About these data: all values are estimated by a machine-learned model of the named method and are neither calculated nor measured. Some random noise has been added.

In this work, the pair binding energy for the nearest-neighbour configuration of F at an interstitial site and an extra O atom between lattice sites in TiO2 (I41/amd) (remark: all defects neutral) at the surrogate HSE06 level is about 0.6 eV.
The surrogate r2SCAN prediction for the segregation energy of B at an interstitial site sitting between the TaSi2 film and the Ge(110) surface (remark: an idealized interface) is -3.0 eV.
The surrogate HSE06 functional places the neutral-state binding energy for SiGe (F-43m) with the Li-on-Si substitution sitting right next to one Ni atom in place of a host Si atom at 0.5 eV.
For a system consisting of an interstitial vanadium atom where Er5Si3 (Mn5Si3 type) meets SiGe(001) (remark: an idealized interface), the surrogate r2SCAN minimum segregation energy (interface minus semiconductor interior, at the most favourable site) is -1.5 eV.
